However they are worded, all statements below give machine-learned estimates of the named method's results, not calculations or measurements. Some random noise has been added.

Note on Bi on the Si sublattice at the interface of SiGe(110) with an overlayer of Re (hcp) (remark: an idealized interface): segregation energy per atom (most stable interface position minus a position inside the semiconductor) with ML-estimated r2SCAN is -1.5 eV.
Property: best-site segregation energy; system: the Zn_Si substitutional defect at the boundary between Si(111) and a film of Zr (remark: an idealized interface); ML-estimated r2SCAN value: -1.8 eV.
Entry for As on the Si sublattice at the interface of V3Ge (relaxed from COD 1538974) on SiGe(110) (remark: an idealized interface): ML-estimated r2SCAN interfacial segregation energy = -1.35 eV.
ML-estimated r2SCAN interface segregation energy (referenced to the dopant inside the semiconductor, negative if the best interface site attracts it) for a single O interstitial at the interface between Zr and Ge(001) (remark: an idealized interface): -2.8 eV.
Entry for the BaSi/Si(001) interface with an interstitial Cu atom (remark: an idealized interface): ML-estimated r2SCAN interface segregation energy (lowest-energy interface site minus semiconductor bulk site) = -1.1 eV.
The ML-estimated r2SCAN prediction for the bulk-to-interface transfer energy (dopant energy at the best interface site minus that in the semiconductor) of interstitial N sitting between the NbSi2 film and the Ge(110) surface (remark: an idealized interface) is -2.4 eV.
For a system consisting of the B_Si substitutional defect sitting between the TiAl3 film and the Si(111) surface (remark: an idealized interface), the ML-estimated r2SCAN best-site segregation energy (interface minus semiconductor interior) is about -0.4 eV.
With the ML-estimated r2SCAN functional, the energy of segregation (dopant at the optimal interface site minus dopant in the semiconductor) for a single Pd interstitial at the interface of Si(001) with an overlayer of amorphous Zn0.7Zr0.3O1.3 (remark: an idealized interface; a learned potential made the glass) works out to -0.82 eV.
Entry for one Al atom in place of a host Ge atom at the junction of Sc5Si3 and Ge(001) (remark: an idealized interface): ML-estimated r2SCAN best-site segregation energy (interface minus semiconductor interior) = -0.7 eV.
Turning to the Cu_i defect in the interfacial region of Mo3Ge/Ge(111) (remark: an idealized interface), the ML-estimated r2SCAN best-site segregation energy amounts to -0.90 eV.
System: one Ru atom in an interstitial position at the Ta2Ni/Ge(001) interface (remark: an idealized interface); functional: ML-estimated r2SCAN; best-site segregation energy (interface minus semiconductor interior): -3.4 eV.
